These calculated values have been blurred a little, so none is exact

formula; symmetry; case; method; remark; result
alpha-quartz SiO2; -; copper interstitial beside hafnium substituting for silicon; approximate HSE06; -; binding energy (positive if they attract) (Fermi level at mid-gap) 0.23 eV
rock-salt MgO; -; B_Mg-N_O complex; approximate HSE06; "B_Mg–N_O(+4) has rearranged away from the named sites; B_Mg–N_O(+4) may not be converged"; E(+4/0) − E_VBM 1.46 eV
polar orthorhombic HfO2; -; first-neighbour pair formed by Ta occupying one Hf site and the Zr_Hf substitutional defect; approximate HSE06; -; neutral complex dissociation energy 0.32 eV
sapphire (Al2O3); -; nearest-neighbour configuration of a single Si atom replacing Al and the V_O defect; approximate HSE06; Si_Al–v_O can rearrange into a lower defect; transition level above valence band (-1/-2) 6.95 eV
bixbyite In2O3; -; Ti on In's site next to a vacancy of In; approximate HSE06; the host may rearrange around Ti_In–v_In(+1); binding energy (Fermi level at mid-gap) 0.42 eV
SiC; -; Fe(i), q = 0, 4H, unpaired electrons: 2; approximate r2SCAN; -; energy barrier for diffusion (excluding formation) (within the (0 0 1) plane) 2.01 eV
cubic AlAs; -; Al vacancy beside Be substituting for Al; approximate HSE06; "the host may rearrange around Be_Al–v_Al(0); Be_Al–v_Al can rearrange into a lower defect; v_Al can rearrange into a lower defect"; E_B (neutral) 1.36 eV
bixbyite Y2O3; -; Y-site Fe with an adjacent Y vacancy in charge state -3, unpaired electrons: 5; approximate r2SCAN; -; hopping barrier for long-range diffusion (in all three dimensions) 1.89 eV
BN; F-43m; C_N-Mg_B complex; approximate HSE06; -; stabilization energy of the pair in C_N(+1) + Mg_B(0) → C_N–Mg_B(+1) 2.03 eV
CuAu-I ordered InGaAs2; P-4m2; extra, interstitial H atom beside C at an As site, an ordered alloy; approximate HSE06; -; binding energy for E_F pinned at the conduction band's bottom 1.54 eV
Y3Al5O12; Ia-3d; vacancy-mediated chlorine diffusion, garnet, on O's site, paired with a vacancy of O, charge +1; approximate r2SCAN; At the highest saddle the closed shell isn't the lowest electronic state; kinetic barrier to long-range diffusion (in all three dimensions) 3.88 eV
tetragonal SrTiO3; I4/mcm; V_O defect in the first coordination shell of a single Ti vacancy; approximate HSE06; "sensitive to the host's soft mode; the perfect host can distort, which the reference lacks; the host may rearrange around v_O–v_Ti(+2); a lower state of v_O–v_Ti(+2) may be missing; the host may rearrange around v_O–v_Ti(+1)"; thermodynamic charge transition level (+2/+1) from the valence band 0.91 eV
bixbyite Sc2O3; -; Mg at a Sc site; approximate HSE06; the host may rearrange around Mg_Sc(+1); thermodynamic +1/0 level above the valence band 0.27 eV
HfZrO4; Pc; 1NN complex of the Ta-on-Hf substitution with a vacancy on the Zr sublattice, an ordered alloy; approximate HSE06; "Ta_Hf–v_Zr can rearrange into a lower defect; v_Zr can rearrange into a lower defect"; energy released by the reaction Ta_Hf(0) + v_Zr(-4) → Ta_Hf–v_Zr(-4) 0.8 eV
β-Si3N4; -; Hf at a Si site next to Mg in place of one Si atom; approximate HSE06; -; (0/-1) level measured from the valence band maximum 0.65 eV
diamond-cubic Ge; -; Bi on Ge's site next to a vacancy of Ge; approximate HSE06; -; charge-conserving binding energy for Bi_Ge(+1) + v_Ge(-4) → Bi_Ge–v_Ge(-3) 2.1 eV